Machine-learning estimates, not calculations

ML-estimated r2SCAN predicts that vacancy-assisted As on Se sites (with V_Se), q = 0 in ZnSe (zinc-blende) has a rate-limiting migration barrier of 1.91 eV. ML-predicted r2SCAN gives the -1 state of O-site Cl with an adjacent O vacancy in HfSiO4 (zircon-type) a migration enthalpy of 4.34 eV. estimated HSE06 predicts that As migration by the vacancy mechanism in In2O3 (space group Ia-3) (bixbyite, on O's site, paired with a vacancy of O, charge +1) has a migration barrier of 2.29 eV. surrogate r2SCAN predicts that mobile interstitial Be, q = +2 in C (diamond-cubic) has a migration barrier of 1.21 eV. surrogate r2SCAN gives Au_i in the -1 charge state in SiC (3C) a diffusion barrier of 1.7 eV. ML-predicted r2SCAN predicts that the +3 state of Au in interstitial configuration in β-Ga2O3 has a hopping barrier for long-range diffusion of 1.05 eV. estimated r2SCAN gives interstitial Pd carrying total charge 0 in GaP (space group F-43m) (zinc-blende) a migration enthalpy of 0.44 eV. ML-estimated r2SCAN predicts that W_Si + V_Si complex in orthorhombic NiSi has a migration energy of 1.96 eV. surrogate HSE06 predicts that the interstitial Mn atom with charge +1 in bixbyite Sc2O3 has an activation energy for migration of 1.12 eV. ML-r2SCAN gives the Sb_Al–V_Al complex carrying total charge -3 in Al2O3 (θ-phase) a migration barrier of 2.88 eV. surrogate HSE06 gives Br atom at an interstitial site in charge state +3 in GaAs (space group F-43m) (zinc-blende) an activation energy for migration of 1.6 eV. ML-predicted r2SCAN gives Mn migration by the vacancy mechanism in BAs (space group F-43m) (zinc-blende, on B's site, paired with a vacancy of B, charge 0) a migration energy of 3.56 eV.